Surrogate-model predictions

formula; space group; case; functional; remark; result
monoclinic HfO2; P21/c; Ca on Hf's site next to Cd on Hf's site; ML-predicted DFT-HSE06; -; E_b (energy released on pairing) for Ca_Hf^2- + Cd_Hf^2- → (Ca_Hf–Cd_Hf)^4- -0.71 eV
4H-carborundum; P63mc, hexagonal; N-As pair (N_Si–As_Si); estimated DFT-HSE06; -; E_b (energy released on pairing) for E_F at midgap -0.15 eV
theta-Al2O3; C2/m; N on O's site next to Zr on Al's site; surrogate DFT-HSE06; shallow levels aren't counted; (2-/-) charge transition level above the VBM 6.46 eV
diamond-cubic Ge; Fd-3m; Pt on Ge's site next to Te on Ge's site; ML-DFT-HSE06; shallow levels aren't counted; (+/2+) charge transition level above the VBM 0.06 eV